Compound & Functional & Remark & Effective work function [eV] \\
\hline
interface between IrNi and HfSiO$_{4}$ & ML-r²SCAN & a learned potential made the glass; this method failed a lab check & 4.83 \\